Estimated by a model fitted to DFT

We ran ML-estimated r2SCAN+rVV10 on a V3B4(001)/TiB(101) stack and found that its ideal work of separation is 4.7 J/m^2.
When a KH(100)/HgCdTe2(001) [zincblende (100)] stack is calculated with ML-estimated r2SCAN+rVV10, the ideal work of separation is 0.5 J/m^2.